Estimates, from a fitted model

Columns: ML-estimated band-gap energy [eV]; ML-estimated volume per atom [Å³ per atom]; ML-estimated thermal conductivity [W/mK]; ML-estimated Debye temperature θ_D [kelvins]
Cd2CuGaS4, 2.06, 21.7, 3.66, 270
CuIn3P2S2, 1.12, 23.2, 5.2, 270
Cs3Bi1.84In0.16Br9, 2.63, 38.3, 0.233, 120
Bi0.85Sb0.15F3 (Fm-3m), 4.09, 13.64, 0.77, 240
Cs3Bi1.42Sb0.58Br9, 2.44, 38.4, 0.236, 120
Mg0.4Ru0.6AsS, 1.15, 17.62, 4.04, 390
TiCo0.67Ni0.33O3 (R-3), 2.20, 10.31, 3.28, 570
As2Na2Si, 1.56, 24.1, 2.13, 250
BaZrGeO5, 4.88, 15.01, 2.35, 410
Cs2Ge2Se5, 2.11, 34.2, 0.65, 130
Ag0.0998Cu0.5653Ga0.635Ge0.36S2, 2.36, 19.93, 1.41, 320
Ag2Rb2Se4Ti, 1.90, 28.5, 0.55, 170
Eu4I5.97Cl0.03O, 2.52, 34.8, 0.74, 140
In2Se5Zn2, 1.98, 25.5, 2.01, 210
KNbAg2Se4, 1.94, 28.2, 0.56, 150
Ag2EuGeS10Ti3, 0.99, 20.1, 0.66, 280
MnS3Zr, 1.58, 20.5, 1.79, 300
GaSb0.93As0.07, 0.66, 28.1, 14.3, 270
La2NiO6Sn, 3.15, 12.78, 3.03, 430
Se0.83Te0.17, 1.49, 27.7, 1.21, 160
Mg2O12S3Tl2, 5.63, 13.78, 1.53, 350
O3RuSb, 0.47, 12.18, 5.6, 390
Cs3InS3, 3.33, 36.3, 0.62, 140
In2B0.9Ca0.1As3O12, 4.21, 13.15, 4.15, 370
EuGeHgTe4, 1.18, 32.8, 0.57, 140
H3N6O12Rh, 2.54, 11.39, 1.69, 260
ScNiSb0.3P0.7, 0.35, 15.39, 4.46, 450
Co4P6N12O, 3.20, 11.08, 10.8, 650
CaF6InLi, 8.60, 12.98, 3.28, 380
ZnTe0.22S0.78, 2.87, 21.4, 5.5, 300
PbZr0.27Ti0.73O3, 3.78, 13.25, 1.58, 310
Mg0.95Zn0.05CdS2, 3.50, 23.5, 4.58, 270